Surrogate-model predictions

Formula, Symmetry, System, Method, Remark, Result
baddeleyite-type hafnium oxide, -, (Hf_i–Ba_Hf) defect complex, estimated HSE06, -, binding energy (positive if they attract) (Fermi level at the host's own trapped hole's level) -0.02 eV
wurtzite gallium nitride, -, (Mn_Ga–As_Ga) defect complex, estimated HSE06, -, binding energy (positive if they attract) (Fermi level at mid-gap) 1.14 eV
monoclinic zirconia, "P21/c, no. 14", (Mn_i–Sn_Zr) defect complex, ML-HSE06, shallow levels aren't counted, transition level below conduction band (-1/-2) 0.99 eV
diamond-cubic germanium, "Fd-3m, no. 227", (Li_i–Li_i) defect complex, ML-predicted HSE06, -, binding energy (positive if they attract) (between neutral defects) 0 eV
beta-silicon nitride, "P63/m, no. 176", (Nb_Si–Be_Si) defect complex, surrogate HSE06, -, binding energy (positive if they attract) (Be_Si(-2) + Nb_Si(-1) → Be_Si–Nb_Si(-3)) -0.76 eV
hexagonal BN, -, Zn on B's site next to a vacancy of N, ML-HSE06, -, binding energy (positive if they attract) (Zn_B(-1) + v_N(0) → Zn_B–v_N(-1)) 3.18 eV
wurtzite AlN, P63mc, I on N's site next to interstitial Co, ML-predicted HSE06, shallow levels aren't counted, transition level above valence band (+4/+3) 0.92 eV
GeO2 (germanium dioxide), "P3121, no. 152", "Mn interstitial migration, α-quartz, charge state +3", surrogate r2SCAN, -, migration barrier 0.41 eV
beta-gallium oxide, -, (F_i–Mo_Ga) defect complex, surrogate HSE06, -, binding energy (positive if they attract) (Mo_Ga(0) + F_i(-1) → Mo_Ga–F_i(-1)) 0.28 eV
alpha-quartz silica, "P3221, no. 154", (Na_i–F_O) defect complex, ML-predicted HSE06, -, binding energy (positive if they attract) (Fermi level at mid-gap) -0.87 eV
InGaZnO4 (IGZO), "P2/m, no. 10", "(W_In–Ta_In) defect complex, an ordered alloy", ML-estimated HSE06, -, binding energy (positive if they attract) (Fermi level at the valence band's top) -1.3 eV
AlAs (aluminum arsenide), "F-43m, no. 216", "Sb interstitial migration, zinc-blende, charge state 0", ML-r2SCAN, -, migration barrier 0.91 eV
YF3 (yttrium fluoride), "Pnma, no. 62", "vacancy-assisted diffusion of substitutional As on F sites, orthorhombic, charge state -1", ML-predicted r2SCAN, -, migration barrier 1.54 eV
cubic yttrium oxide, "Ia-3, no. 206", (Co_i–La_Y) defect complex, ML-predicted HSE06, -, binding energy (positive if they attract) (La_Y(0) + Co_i(0) → La_Y–Co_i(0)) 0.12 eV
SiC, F-43m, "Mo migration by the interstitial mechanism, 3C, charge +2", ML-r2SCAN, -, migration barrier 2.52 eV
cubic zinc telluride, -, (Si_Te–Lu_Zn) defect complex, ML-predicted HSE06, -, binding energy (positive if they attract) (between neutral defects) 1.9 eV
rhombohedral lanthanum aluminate, "R-3c, no. 167", (H_i–Sc_Al) defect complex, estimated HSE06, -, binding energy (positive if they attract) (Sc_Al(0) + H_i(+1) → Sc_Al–H_i(+1)) 0.14 eV
α-Al2O3, R-3c, S on O's site next to Ta on Al's site, surrogate HSE06, shallow levels aren't counted, transition level below conduction band (0/-1) 0.93 eV
BAs (boron arsenide), "F-43m, no. 216", "Sb interstitial migration, zinc-blende, charge state +3", estimated r2SCAN, -, migration barrier 2.62 eV
CdTe, F-43m, "Ti migration by the interstitial mechanism, zinc-blende, charge +1", estimated r2SCAN, -, migration barrier 1.05 eV
periclase (magnesium oxide), -, (Ti_Mg–P_O) defect complex, surrogate HSE06, shallow levels aren't counted, transition level below conduction band (+3/+2) 5.44 eV
bixbyite indium oxide, "Ia-3, no. 206", (P_O–Li_In) defect complex, surrogate HSE06, -, binding energy (positive if they attract) (Li_In(-2) + P_O(+3) → Li_In–P_O(+1)) 4 eV
diamond (carbon), -, (Cu_i–Be_C) defect complex, ML-estimated HSE06, shallow levels aren't counted, transition level above valence band (+1/0) 0.56 eV
zinc blende indium phosphide, "F-43m, no. 216", (In_i–As_In) defect complex, estimated HSE06, -, binding energy (positive if they attract) (Fermi level at the valence band's top) -0.68 eV
ordered Hf0.5Zr0.5O2, "Pc, no. 7", "(Hf_i–O_Zr) defect complex, an ordered alloy", ML-predicted HSE06, -, binding energy (positive if they attract) (O_Zr(-4) + Hf_i(0) → O_Zr–Hf_i(-4)) 4.07 eV
anatase titanium dioxide, -, (O_Ti–C_Ti) defect complex, ML-predicted HSE06, shallow levels aren't counted, transition level above valence band (-3/-5) 3.64 eV
Si2N2O (disilicon dinitride oxide), "Cmc21, no. 36", (Va_N–In_Si) defect complex, ML-predicted HSE06, shallow levels aren't counted, transition level above valence band (0/-1) 4.04 eV
diamond cubic Si, Fd-3m, interstitial Be next to interstitial C, surrogate HSE06, -, binding energy (positive if they attract) (Be_i(+1) + C_i(0) → Be_i–C_i(+1)) 2.2 eV
antiferrodistortive strontium titanate, -, (Va_O–B_Ti) defect complex, surrogate HSE06, -, binding energy (positive if they attract) (between neutral defects) 3.38 eV
TaC (tantalum carbide), "Fm-3m, no. 225", "vacancy-assisted diffusion of substitutional Mg on C sites, rock-salt", ML-predicted r2SCAN, -, migration barrier 4.31 eV
wurtzite beryllium oxide, "P63mc, no. 186", complex formed by vanadium at an interstitial site and a vacant O site, ML-predicted HSE06, shallow levels aren't counted, transition level above valence band (+2/+1) 4.73 eV
zinc blende gallium phosphide, -, (Sn_Ga–N_P) defect complex, estimated HSE06, -, binding energy (positive if they attract) (Fermi level at the conduction band's bottom) 0.56 eV